At the ML-r2SCAN+rVV10 level, Sb2Sn2Se (P-31m) (remark: probably metallic, and in good metals electrons carry most of the heat) shows a minimum lattice thermal conductivity of 0.386 W/m-K.
According to ML-r2SCAN meta-GGA, SrIrGe3 (I4mm) has a phonon free energy Fph(298 K) of -35 meV per atom.
At the ML-r2SCAN meta-GGA level, the (11-1) surface plane of KCN (Cc) shows an isotropic part of the surface stress tensor (positive for tension) of 0.05 N/m.
At the ML-r2SCAN meta-GGA level, MgTl (Pm-3m) shows an Im ε_inter at ħω = 1 eV of 12.9.
According to ML-r2SCAN+rVV10, BaAgScTe3 (Cmcm) has a hole DOS mass mdh of 0.46 m₀.
According to ML-r2SCAN meta-GGA, BaLa2Zn2In2 (Ama2) has an Im ε_inter at ħω = 1 eV of 33.3.
According to ML-r2SCAN meta-GGA, BaGaAlO4 (P6_3) has an energy separation to the next conduction band of 1.32 eV.
At the ML-r2SCAN meta-GGA level, NaTaVAgO6 (Pnc2) shows an electronic contribution to the polarizability of 17.0 Å³ per formula unit.
At the ML-r2SCAN meta-GGA level, BaIF5 (Pbcm) (at 300 K) shows an isochoric heat capacity Cv of 2.09 MJ/(m³ K).
At the ML-r2SCAN meta-GGA level, TaCrB2 (Amm2) shows a ΔEf with SOC of -0.60 eV per atom.
At the ML-r2SCAN meta-GGA level, V_Ge^{0} in Ba5Ge8O21 (C2/c) (Ge-rich) shows a Δμ_tot of 0.01 μ_B.
According to ML-r2SCAN meta-GGA, Ta4CrSi3 (I4/mcm) has a d(log moment)/d(log volume) of 2.13.
According to ML-r2SCAN meta-GGA, BaSrMgTeS6 (F-43m) has a maximum piezoelectric coupling k² for the thickness mode of 1.68 %.
At the ML-r2SCAN meta-GGA level, Sr3Al2Si3 (Cmcm) shows a max. plasma freq. of 2.48 eV.
At the ML-r2SCAN+U level, PbRhPuO6 (P-31c) shows a highest magnetic moment on any atom of 1.67 μ_B.
According to ML-r2SCAN meta-GGA, Pm2NiSn6Ge (Cmmm) has a volume-normalized absorption cross section of a small nanosphere in water (400–700 nm) of 12.8 μm²/μm³.